* junction between SrZrxSn1−xO3 (x = 0.25) and BaxCa1−xHfO3 (x = 0.5) grown on Ba0.5Pb0.5Sn0.5Ti0.5O3(001): an ML model of a dielectric-dependent hybrid+SOC (remark: this method failed a lab check) conduction band step from SrZr0.25Sn0.75O3 to Ba0.5Ca0.5HfO3 0.69 eV
* Ba0.5Sr0.5Zr0.5Hf0.5O3/KTa0.75Nb0.25O3 on PbSnO3(001): an ML model of a dielectric-dependent hybrid+SOC (remark: this method failed a lab check) conduction band step from Ba0.5Sr0.5Zr0.5Hf0.5O3 to KTa0.75Nb0.25O3 -2.03 eV